Estimates for ideal, clean interfaces

cubic FeNi3(111) deposited on orthorhombic RuP2(010) by surrogate r²SCAN+rVV10 (remark: this method failed a lab check: work of separation) → work of separation 3.61 J m-2